## TaNi6Zn (I-4m2)
ML-r2SCAN meta-GGA results
energy of cohesion: 4.89 eV per atom

## LiInTe4 (lithium indium telluride) (P21/c)
ML-r2SCAN meta-GGA results
energy of cohesion: 2.67 eV per atom

## Sr2ScGaO5 (strontium scandium gallium oxide) (Imma)
ML-r2SCAN meta-GGA results
energy of cohesion: 5.81 eV per atom

## ZrCo6Si5Pd7 (I4)
ML-r2SCAN meta-GGA results
energy of cohesion: 5.00 eV per atom

## ordered Ba8In3.5Ga0.5NiPd7 (P4/mbm)
ML-r2SCAN meta-GGA results
energy of cohesion: 3.56 eV per atom

## U9Fe2CuIr2Pt (R3)
ML-r2SCAN meta-GGA results
energy of cohesion: 5.77 eV per atom

## bilayer strontium ruthenate (Cmc21)
ML-r2SCAN meta-GGA results
energy of cohesion: 5.36 eV per atom

## Sn4HgF12 (tin mercury fluoride) (Cm)
ML-r2SCAN meta-GGA results
energy of cohesion: 3.73 eV per atom

## TiPd2Ni intermetallic (Pmmn)
ML-r2SCAN meta-GGA results
energy of cohesion: 4.94 eV per atom

## La6Mg3Fe12Ni4Pd3 (F-43m)
ML-r2SCAN meta-GGA results
energy of cohesion: 4.23 eV per atom

## ZrCu6Ge6 (zirconium copper germanide) (Immm)
ML-r2SCAN meta-GGA results
energy of cohesion: 4.08 eV per atom

## ScTiZrRb intermetallic (P4mm)
ML-r2SCAN meta-GGA results
energy of cohesion: 3.57 eV per atom

## C6H18CoHgN4I5Sb2 (P-1)
ML-r2SCAN+rVV10 results
energy of cohesion: 3.62 eV per atom

## K2BeZnBiCl5O22 (P4mm)
ML-r2SCAN meta-GGA results
energy of cohesion: 3.24 eV per atom

## KCaBiGeO5 (P21)
ML-r2SCAN meta-GGA results
energy of cohesion: 4.64 eV per atom

## MoAlSe (molybdenum aluminum selenide) (I4mm)
ML-r2SCAN meta-GGA results
energy of cohesion: 4.30 eV per atom

## V4Ta3Al intermetallic (Pmmm)
ML-r2SCAN meta-GGA results
energy of cohesion: 5.93 eV per atom

## Sr2Pt4Zn3In (P4/mmm)
ML-r2SCAN meta-GGA results
energy of cohesion: 4.05 eV per atom

## Zn4SiAs4 (R-3m)
ML-r2SCAN meta-GGA results
energy of cohesion: 2.55 eV per atom

## Zr3Ca2Al intermetallic (P4/mmm)
ML-r2SCAN meta-GGA results
energy of cohesion: 4.19 eV per atom

## LaAsTe (Pbca)
ML-r2SCAN meta-GGA results
energy of cohesion: 4.50 eV per atom

## Ta5Ag3 intermetallic (I4/mcm)
ML-r2SCAN meta-GGA results
energy of cohesion: 5.87 eV per atom

## Zn12InGa4Cu2 (Aem2)
ML-r2SCAN meta-GGA results
energy of cohesion: 2.06 eV per atom

## Y4Ni10Ga21 intermetallic (P-1)
ML-r2SCAN meta-GGA results
energy of cohesion: 4.04 eV per atom

## Tl2U2O7 (thallium uranium oxide) (C2/m)
ML-r2SCAN meta-GGA results
energy of cohesion: 5.81 eV per atom

## Re3Ni2Ru2N3 (rhenium nickel ruthenium nitride) (I4/mmm)
ML-r2SCAN meta-GGA results
energy of cohesion: 5.99 eV per atom

## Ti2Fe2Y intermetallic (Immm)
ML-r2SCAN+rVV10 results
energy of cohesion: 4.78 eV per atom

## Ca6MgZn5Ag12 intermetallic (P-3m1)
ML-r2SCAN meta-GGA results
energy of cohesion: 2.52 eV per atom

## Zr3Sc2TaSn2C3 (P63mc)
ML-r2SCAN meta-GGA results
energy of cohesion: 6.54 eV per atom

## La9Sc3B4Sb4 (Pm-3m)
ML-r2SCAN meta-GGA results
energy of cohesion: 4.85 eV per atom

## La3Sc2S7 (lanthanum scandium sulfide) (Cm)
ML-r2SCAN meta-GGA results
energy of cohesion: 5.78 eV per atom

## Sr5Al2Bi intermetallic (I4/mcm)
ML-r2SCAN meta-GGA results
energy of cohesion: 2.74 eV per atom